Task: estimate the ML-DFT-r2SCAN result for Sr7Ti2Sn3O17 (P-1).
Answer: modulus of elasticity in shear 86 GPa

Q: What does ML-DFT-r2SCAN give for RaMg2In (Pmc21)?
A: The modulus of elasticity in shear is 15 GPa.

Q: What does ML-r²SCAN+U give for Zn2Mg2Nb2O9 (P-3c1)?
A: The modulus of elasticity in shear is 66 GPa.

Task: estimate the ML-r²SCAN+rVV10 result for InBiTe2 (R3m).
Answer: modulus of elasticity in shear 16 GPa

Q: What does ML-r²SCAN+U give for KSe4O8 (I4/m)?
A: The modulus of elasticity in shear is 12 GPa.

Q: What does ML-DFT-r2SCAN give for In3Ga4ClF20 (Pmmm)?
A: The modulus of elasticity in shear is 41 GPa.

Task: estimate the ML-DFT-PBEsol result for V3InAsSe2 (R-3m).
Answer: modulus of elasticity in shear 50 GPa

Task: estimate the ML-DFT-r2SCAN result for GdCu3Pd4O12 (Im-3).
Answer: modulus of elasticity in shear 70 GPa